Formula & Symmetry & Method & Remark & Result \\
\hline
As3Ge56Te41 glass & - & ML-r2SCAN & a learned potential made the glass & zero-frequency dielectric constant 29.5 \\
TaV2/SiGe (110) Schottky junction & - & ML-r2SCAN with HSE06 band edges & this method failed a lab check & electron Schottky barrier 0.62 eV \\
CeNb4O12 (cerium niobium oxide) & P4/nbm, #125 & ML-r2SCAN & - & formation energy -2.99 eV atom⁻¹ \\
Re (0001)–ML antimonene interface & - & ML-r2SCAN+rVV10 with HSE06 band edges & this method failed a lab check & electron Schottky barrier 0.76 eV \\